Estimated by a model fitted to DFT

With estimated HSE06, we obtain for the Si_O-W_Hf complex in baddeleyite-type HfO2 (remark: shallow levels aren't counted) a 0/-1 thermodynamic level (from VBM) of 3.64 eV.